Within ML-HSE06 hybrid DFT, Ga3K10Na5O12 (P2/m) is found to have a predicted band gap of 3.7 eV.